- scandium zirconium nitride ScZrN₂ (P4/nmm), (103) face: ML-DFT (r2SCAN) vacuum work function 2.03 eV